Estimated by a model fitted to DFT

Task: estimate the estimated HSE06 result for nitrogen on the silicon site next to palladium at a silicon site in diamond cubic Si in Fd-3m (remark: shallow levels aren't counted).
Answer: 0/-1 ionization level above the VBM 0.62 eV

Q: What does ML-predicted HSE06 give for the Mo_B-B_i pair in cubic BAs in F-43m (remark: shallow levels aren't counted)?
A: The +2/+1 charge-state transition energy above the VBM is 0.49 eV.

Task: estimate the ML-predicted HSE06 result for a Nb_C substitution paired with a H interstitial in diamond.
Answer: defect-pair binding energy for Nb_C(+1) + H_i(+1) → Nb_C–H_i(+2) 0.05 eV

Q: What does surrogate HSE06 give for the first-neighbour pair formed by Zn substituting for Al and the Cr interstitial in alpha-Al2O3 (remark: shallow levels aren't counted)?
A: The transition level above valence band (0/-1) is 5.79 eV.

Q: What does surrogate HSE06 give for Fe at a site normally held by W as a nearest neighbour of the H interstitial in 2H-WSe2 (remark: shallow levels aren't counted)?
A: The +1/-1 transition level relative to the CBM (downward) is 0.88 eV.

Q: What does ML-estimated r2SCAN give for tin migration by the interstitial mechanism in SiC in P63mc (4H, charge +1)?
A: The activation energy for migration is 1.7 eV.

Q: What does surrogate HSE06 give for the K-on-Ga substitution paired with C at a site normally held by N at nearest-neighbour distance in wurtzite GaN?
A: The binding energy associated with C_N(0) + K_Ga(+1) → C_N–K_Ga(+1) is 2.35 eV.

Q: What does ML-estimated HSE06 give for the nearest-neighbour configuration of the Ba-on-Al substitution and the C-on-N substitution in wurtzite AlN?
A: The stabilization energy of the pair in Ba_Al(-1) + C_N(-1) → Ba_Al–C_N(-2) is -0.81 eV.

Q: What does ML-estimated r2SCAN give for N_P bound to a nearest-neighbour P vacancy with charge -1 in zinc-blende GaP?
A: The kinetic barrier to long-range diffusion is 2.67 eV.

Q: What does ML-estimated HSE06 give for a nearest-neighbor pair of a sodium interstitial and lutetium in place of one gallium atom in beta-Ga2O3 in C2/m?
A: The binding energy associated with Lu_Ga(0) + Na_i(+1) → Lu_Ga–Na_i(+1) is 0.07 eV.

Task: estimate the estimated HSE06 result for Ag on the Ge sublattice in the first coordination shell of a single As atom replacing Ge in tetragonal GeO2.
Answer: equilibrium binding energy at the valence band's top 0.01 eV

Q: What does ML-estimated HSE06 give for Se_i in the +6 charge state in La2O3 in P-3m1 (hexagonal)?
A: The migration enthalpy is 2.29 eV.

Task: estimate the ML-estimated HSE06 result for a vacant Sc site and a single Mg atom replacing Sc side by side in bixbyite Sc2O3.
Answer: neutral-state association energy 1.06 eV

Q: What does ML-estimated HSE06 give for a Lu atom occupying a Hf site paired with a Te atom occupying an O site in monoclinic HfO2 (remark: shallow levels aren't counted)?
A: The location of ε(+7/+5) above the valence band edge is 0.55 eV.

Q: What does surrogate HSE06 give for the O_Ge substitutional defect as a nearest neighbour of an interstitial Co atom in alpha-Ge?
A: The binding energy (positive if they attract) (O_Ge(-2) + Co_i(+1) → O_Ge–Co_i(-1)) is 1.55 eV.

Q: What does surrogate r2SCAN give for diffusing W interstitials, q = +2 in MoS2 in P63/mmc (bulk 2H)?
A: The activation energy for migration is 1.37 eV.

Task: estimate the ML-HSE06 result for a V_Sr vacancy next to a N_i interstitial in tetragonal SrTiO3 in I4/mcm (remark: shallow levels aren't counted).
Answer: transition level for +2/+1 relative to the VBM 0.65 eV

Q: What does ML-predicted HSE06 give for a N interstitial beside a H atom at an interstitial site in zinc-blende ZnSe in F-43m?
A: The defect-pair binding energy for H_i(+1) + N_i(0) → H_i–N_i(+1) is 0.84 eV.

Task: estimate the ML-predicted HSE06 result for interstitial Fe beside I on the O site in rutile TiO2 in P42/mnm (remark: shallow levels aren't counted).
Answer: transition level for +6/+4 relative to the VBM 0.49 eV

Q: What does surrogate r2SCAN give for interstitial Al atoms with charge -1 in MgO (rock-salt)?
A: The rate-limiting migration barrier is 1.05 eV.

Q: What does ML-predicted HSE06 give for a complex of Ga on the Zr sublattice and Ta on the Hf sublattice at nearest-neighbour separation in HfZrO4 in Pc (an ordered alloy)?
A: The defect-pair binding energy for Ga_Zr(+1) + Ta_Hf(+1) → Ga_Zr–Ta_Hf(+2) is 0.08 eV.

Q: What does ML-predicted HSE06 give for a single Ca atom replacing B immediately neighbouring one Cl atom in an interstitial position in h-BN in P63/mmc?
A: The fixed-charge binding energy (q = -2) is 0.48 eV.

Task: estimate the ML-estimated HSE06 result for Na at a Zr site beside Mo on the Zr site in zircon (ZrSiO4).
Answer: binding energy of the pair in charge state +2 0.22 eV

Q: What does ML-HSE06 give for the Cl interstitial and an interstitial Cl atom side by side in cubic In2O3?
A: The stabilization energy of the pair in Cl_i(+1) + Cl_i(+1) → Cl_i–Cl_i(+2) is -0.03 eV.

Task: estimate the surrogate HSE06 result for potassium on the gallium site next to an oxygen atom at an interstitial site in zinc-blende GaAs.
Answer: pair binding energy at total charge 0 0.61 eV

Task: estimate the surrogate HSE06 result for Si at a site normally held by O and a single Li interstitial side by side in α-quartz SiO2 (remark: shallow levels aren't counted).
Answer: +4/+3 thermodynamic level below the CBM 7.68 eV

Task: estimate the ML-r2SCAN result for interstitially diffusing Pd carrying total charge 0 in SnO (tetragonal).
Answer: migration barrier 0.7 eV

Task: estimate the ML-estimated r2SCAN result for C migration by the interstitial mechanism in ZnTe in F-43m (zinc-blende, charge 0).
Answer: energy barrier for diffusion (excluding formation) 0.61 eV

Task: estimate the surrogate HSE06 result for carbon at a nitrogen site beside carbon in place of one nitrogen atom in β-Si3N4.
Answer: binding energy (positive if they attract) (C_N(-1) + C_N(0) → C_N–C_N(-1)) 0.3 eV

Task: estimate the ML-HSE06 result for the Sc-on-Zr substitution directly beside the Cd-on-Zr substitution in monoclinic ZrO2 in P21/c.
Answer: complex binding energy, Cd_Zr(0) + Sc_Zr(-1) → Cd_Zr–Sc_Zr(-1) 0.46 eV

Task: estimate the surrogate HSE06 result for the Cu_Zn-Sc_Zn complex in cubic ZnS (remark: shallow levels aren't counted).
Answer: thermodynamic +1/0 level above the valence band 0.46 eV

Task: estimate the surrogate r2SCAN result for Be_Sn + V_Sn complex in charge state -6 in SnO2 in P42/mnm (rutile).
Answer: kinetic barrier to long-range diffusion 1.74 eV